Machine-learning estimates, not calculations

Calculations on a K–Si defect pair (KSi–SiN) in beta-Si3N4 with ML-HSE06 (remark: shallow levels aren't counted) yield a (0/2-) thermodynamic transition level above the valence band edge of 3.2 eV.
With ML-HSE06, we obtain for a Ga–Te defect pair (GaZr–TeO) in monoclinic ZrO2 (remark: shallow levels aren't counted) a (7+/5+) thermodynamic transition level above the valence band edge of 0.33 eV.
With ML-estimated HSE06, we obtain for a Ge–Mn defect pair (Ge_Si–Mn_i) in Si a pair binding energy for Ge_Si× + Mn_i•• → (Ge_Si-Mn_i)•• (> 0 is attractive) of -0.01 eV.
Calculations on a vacancy–Ni defect pair (Va_Hf–Ni_i) in monoclinic HfO2 with surrogate HSE06 yield a pair binding energy for Va_Hf′ + Ni_i•• → (Va_Hf-Ni_i)• (> 0 is attractive) of 3.6 eV.
Calculations on a Fe–Mo defect pair (FeAl–MoAl) in alpha-Al2O3 (R-3c, rhombohedral) with estimated HSE06 yield a pair binding energy for Fe_Al′′ + Mo_Al′′ → (Fe_Al-Mo_Al)′′′′ (> 0 is attractive) of -0.23 eV.
Calculations on a W–Zn defect pair (WGa–ZnGa) in GaAs with ML-estimated HSE06 (remark: shallow levels aren't counted) yield a (+/0) thermodynamic transition level above the valence band edge of 0.67 eV.
Calculations on migration of the S_C–Va_C pair in SiC (P6_3mc, hexagonal) (4H, q=+2) with ML-predicted HSE06 yield a migration barrier of 4.15 eV.
With surrogate HSE06, we obtain for a Cl–Se defect pair (ClO–SeO) in MgO a pair binding energy for Fermi energy at mid-gap (> 0 is attractive) of 0.14 eV.
With estimated HSE06, we obtain for a Fe–Zr defect pair (FeSi–ZrSi) in zircon-type ZrSiO4 (remark: shallow levels aren't counted) a (+/0) thermodynamic transition level above the valence band edge of 1.05 eV.
Calculations on C on O's site next to interstitial Cl in wurtzite ZnO (P63mc) with surrogate HSE06 yield a pair binding energy for neutral pair from neutral constituents (> 0 is attractive) of 2.06 eV.
With estimated HSE06, we obtain for a Be–Lu defect pair (BeZr–LuHf) in ordered Hf0.5Zr0.5O2 (Pc, monoclinic) (long-range-ordered alloy) a pair binding energy for Be_Zr′′ + Lu_Hf′ → (Be_Zr-Lu_Hf)′′′ (> 0 is attractive) of -0.1 eV.
Calculations on Cl on C's site next to O on C's site in C (Fd-3m) with ML-estimated HSE06 (remark: shallow levels aren't counted) yield a (2+/+) thermodynamic transition level above the valence band edge of 0.96 eV.
Calculations on Si hopping between interstitial positions in Ga2O3 (C2/m, monoclinic) (β-phase, q=0) with ML-estimated r2SCAN yield a migration barrier of 0.5 eV.
With estimated HSE06, we obtain for Si on Ga's site next to interstitial K in wurtzite GaN (P63mc) a pair binding energy for Fermi energy at the valence band edge (> 0 is attractive) of -0.46 eV.
With surrogate HSE06, we obtain for Ca on Mo's site next to Mg on Mo's site in 2H-MoS2 (P63/mmc) a pair binding energy for Ca_Mo′′ + Mg_Mo′ → (Ca_Mo-Mg_Mo)′′′ (> 0 is attractive) of 0.25 eV.
Calculations on migration of the Cu_Be–Va_Be pair in BeO (P6_3mc, hexagonal) (wurtzite, q=-2) with ML-r2SCAN yield a migration barrier of 1.9 eV.
With ML-predicted HSE06, we obtain for S on O's site next to interstitial Fe in rutile TiO2 (P42/mnm) (remark: shallow levels aren't counted) a (8+/6+) thermodynamic transition level above the valence band edge of 0.96 eV.
Calculations on a Sr–Y defect pair (SrIn–YGa) in ZnGaInO4 (P2/m, monoclinic) (long-range-ordered alloy) with estimated HSE06 yield a pair binding energy for Sr_In′ + Y_Ga× → (Sr_In-Y_Ga)′ (> 0 is attractive) of -0.01 eV.
With ML-predicted HSE06, we obtain for a Ba–vacancy defect pair (BaSi–VO) in hafnon (HfSiO4) a pair binding energy for Fermi energy at the conduction band edge (> 0 is attractive) of -0.49 eV.
With ML-estimated HSE06, we obtain for Ga on In's site next to Sc on In's site in bixbyite In2O3 (Ia-3) (remark: shallow levels aren't counted) a (+/0) thermodynamic transition level above the valence band edge of 0.52 eV.
With ML-HSE06, we obtain for a S–K defect pair (S_O–K_i) in rutile SnO2 (P4_2/mnm, tetragonal) a pair binding energy for S_O•• + K_i• → (S_O-K_i)••• (> 0 is attractive) of -0.45 eV.
Calculations on Cr hopping between interstitial positions in Al5Y3O12 (Ia-3d, cubic) (garnet, q=+3) with estimated r2SCAN yield a migration barrier of 1.2 eV.
With surrogate HSE06, we obtain for a Li–Mn defect pair (LiAl–MnAl) in AlN a pair binding energy for neutral pair from neutral constituents (> 0 is attractive) of 1.6 eV.
With estimated r2SCAN, we obtain for P migration by the vacancy mechanism in Nb (Im-3m) (bcc, on Nb's site, paired with a vacancy of Nb) a migration barrier of 1.14 eV.